At the ML-r2SCAN level, Fe₆H (space group P-4m2) shows a phonon-limited resistivity at 300 K of 18 μΩ cm.
According to ML-r2SCAN, Ca₂Ga₄Se₇S (space group R3) has an energy of formation of -1.1 eV/atom.
At the ML model of a dielectric-dependent hybrid + spin-orbit coupling level, K0.5Ag0.5NbO3/NaSbO3 on PbGeO3(001) (remark: this method failed a lab check) shows a hole barrier from the first layer into the second of 1.4 eV.
At the ML-r2SCAN+rVV10 level, the (10-11) surface of Ge31ReS8Se24 (space group R3m) shows a surface energy of 0.4 J/m2.
According to ML-r2SCAN+rVV10, the (010) surface of MgIn2CN4 (space group Pc) has an ionization energy of 4.7 eV.
According to ML-HSE06, N_{O} in tilasite (CaMg(AsO₄)F) (remark: further charges may be stable) has a transition level above valence band (0/-1) of 2.9 eV.
According to ML-DD-RSH-CAM, Mg_{In} in zinc-blende InN (remark: further charges may be stable) has a transition level above valence band (0/-1) of 0.1 eV.
At the ML-r2SCAN with HSE06 band edges level, W_{Ta} in Ba₂TaN₃ (space group C2/c) (remark: further charges may be stable) shows a transition level above valence band (+1/0) of 2.6 eV.
According to ML-r2SCAN+rVV10 with HSE06 band edges, the single-layer MoS₂/Bi(01-12) interface (remark: this method failed a lab check) has an electron barrier of 0.3 eV.
At the ML-r2SCAN level, Bi₂MoO₆ (space group Pca2₁) shows a mean lattice thermal conductivity with one isotope of each element at 300 K by the Boltzmann equation in r2SCAN of 1.7 W/(m K).
According to ML-r2SCAN+rVV10, P63/mmc Li3As(10-11) on F-43m BN(110) (remark: this method failed a lab check) has a work of separation of 0.6 J/m².
At the ML-r2SCAN+rVV10 level, C₉H₇FeO₄ (space group P-1) shows a mean electron mass of 13 m_e.
According to an ML model of a dielectric-dependent hybrid + spin-orbit coupling, LaBi0.25Y0.75O3/Sr0.5Ca0.5Zr0.75Ti0.25O3 on PrScO3(001) (remark: this method failed a lab check) has a hole barrier from the first layer into the second of 1.1 eV.
At the ML-HSE06 level, alpha-Ca₃Al₂N₄ shows an electronic permittivity of 4.8.
According to ML-r2SCAN, Sr₃LaB₂₄ (space group Cmmm) has a shear modulus of 126 GPa.
At the ML-r2SCAN level, the (011) surface of TlFe3Si4O14 (space group P1) shows a surface energy of 0.8 J/m2.
At the ML-r2SCAN level, Ti₈GeAs₂Pb (space group P-1) shows a bulk modulus of 127 GPa.
According to ML-r2SCAN, Re on AlGaN2(000-1) has an interface energy of 2.0 J/m².
According to ML-r2SCAN, BaHfFe₃Ir₆ (space group P31m) has a predicted band gap of 0.0 eV.
At the ML-r2SCAN+rVV10 level, the (010) surface of Li2YGe3C (space group Cmcm) shows a work function of 3.4 eV.
At the ML-HSE06 on a learned potential's paths level, Fᵢ migration in Na₂Ga₂(SeO₃)₃F₂ (space group P2₁/c) (ion charge: -1, path: the easiest) shows a migration barrier of 0.4 eV.
At the ML-r2SCAN+U level, BaTmTi₂Fe₂BiO₁₀ (space group Cc) shows a mean electron mass of 1.5 m_e.
According to ML-r2SCAN+rVV10, the single-layer BiOI/Pd(111) interface has a unrelaxed work of separation of 0.9 J/m².
At the ML-HSE06 level, K2Ca2BiAs (space group P4mm) shows a predicted band gap of 1.8 eV.
At the ML-r2SCAN+rVV10 level, Mg₁₂Hg₂TeO₁₆ (space group I23) shows a bulk modulus of 139 GPa.
According to ML-r2SCAN with HSE06 band edges, Ni5Ga3 on AlN(000-1) (remark: this method failed a lab check) has an electron barrier of 3.0 eV.
According to ML-r2SCAN, the (331) facet of Sc₃Zn₃Y (space group Fd-3m) has a surface energy of 1.4 J/m2.
According to an ML model of a dielectric-dependent hybrid + spin-orbit coupling, the SrHfO₃/AgTaO₃ interface, (001) orientation, at the in-plane lattice constant of Ba₀.₅Sr₀.₅Hf₀.₂₅Sn₀.₇₅O₃ (remark: this method failed a lab check) has a hole barrier from the first layer into the second of -1.0 eV.
According to ML-r2SCAN, Mg₂InH (space group P4/nmm) has a bulk modulus of 46 GPa.
At the ML-r2SCAN level, an Au₃Cr electrode on a-HfO₂, interfacial oxygen 4.5 nm⁻² (remark: a learned potential made the glass) shows a unrelaxed work of separation of 3.0 J/m².
According to ML-HSE06, Li_{Cd} in Cu₂CdGeTe₂S₂ (space group C2) (remark: further charges may be stable) has a transition level above valence band (0/-1) of 0.0 eV.
According to ML-r2SCAN, the (110) facet of MgTa₂N₄ (space group I-42d) has an ionization energy of 5.7 eV.